Machine-learning estimates, not calculations

Formula & Space group & System & Method & Remark & Result \\
\hline
cubic boron arsenide & F-43m & defect pair of tellurium at the arsenic position and lithium at the boron position (Te_As–Li_B) & ML-predicted HSE06 & - & binding energy (isolated defects minus complex) for neutral pair from neutral constituents 2.48 eV \\
silicon & - & manganese diffusing interstitially, -1 charge state & ML-r²SCAN & - & migration barrier 0.71 eV \\
ceria (cerium dioxide) & Fm-3m & defect pair of sodium at an interstitial site and an oxygen vacancy defect (Na_i–v_O) & surrogate HSE06 & shallow levels aren't counted & (3+/+) thermodynamic transition level above the valence band edge 2.61 eV \\
cubic yttria & Ia-3 & defect pair of sodium at an interstitial site and an oxygen vacancy defect (Na_i–v_O) & ML-predicted HSE06 & - & binding energy (isolated defects minus complex) for v_O[-] + Na_i[+] ⇌ (v_O–Na_i)[0] 0.99 eV \\
hexagonal boron nitride & - & defect pair of calcium at the boron position and a boron-on-nitrogen antisite (Ca_B–B_N) & ML-estimated HSE06 & shallow levels aren't counted & (0/-) thermodynamic transition level above the valence band edge 3.44 eV \\
rutile stannic oxide & P4_2/mnm & defect pair of lithium at an interstitial site and a tin vacancy defect (Li_i–v_Sn) & ML-HSE06 & shallow levels aren't counted & (0/2-) thermodynamic transition level above the valence band edge 1.68 eV \\
sapphire (aluminum oxide) & - & defect pair of phosphorus at the aluminum position and iron at the aluminum position (P_Al–Fe_Al) & ML-HSE06 & - & binding energy (isolated defects minus complex) for Fe_Al[+] + P_Al[2+] ⇌ (Fe_Al–P_Al)[3+] -0.66 eV \\
zinc telluride & - & defect pair of potassium at an interstitial site and scandium at the zinc position (K_i–Sc_Zn) & ML-HSE06 & - & binding energy (isolated defects minus complex) for Fermi energy at the valence band edge -0.16 eV \\
zinc(II) selenide & - & defect pair of sodium at an interstitial site and oxygen at the selenium position (Na_i–O_Se) & estimated HSE06 & - & binding energy (isolated defects minus complex) for neutral pair from neutral constituents 0.15 eV \\
4H-silicon carbide & - & defect pair of cobalt at an interstitial site and fluorine at the carbon position (Co_i–F_C) & ML-HSE06 & - & binding energy (isolated defects minus complex) for neutral pair from neutral constituents 2.41 eV \\
C & Fd-3m & Ca on C's site next to Si on C's site & ML-HSE06 & shallow levels aren't counted & (2+/+) thermodynamic transition level above the valence band edge 0.49 eV \\
α-quartz silicon dioxide & - & defect pair of niobium at the silicon position and carbon at the silicon position (Nb_Si–C_Si) & ML-HSE06 & - & binding energy (isolated defects minus complex) for C_Si[0] + Nb_Si[-] + e⁻ ⇌ (C_Si–Nb_Si)[2-] 1.61 eV \\
gallium(III) phosphide & - & v_Ga-mediated Nb_Ga diffusion, -1 charge state & ML-predicted r²SCAN & - & migration barrier 2.25 eV \\
HfO2 & P21/c & As migration by the interstitial mechanism, monoclinic, charge +1 & estimated r²SCAN & - & migration barrier 2.57 eV \\
gallium(III) arsenide & - & defect pair of manganese at an interstitial site and copper at the gallium position (Mn_i–Cu_Ga) & ML-predicted HSE06 & - & binding energy (isolated defects minus complex) for neutral pair from neutral constituents 2.12 eV \\
aluminum arsenide & - & defect pair of lithium at the aluminum position and beryllium at the aluminum position (Li_Al–Be_Al) & ML-estimated HSE06 & - & binding energy (isolated defects minus complex) for neutral pair from neutral constituents 0.21 eV \\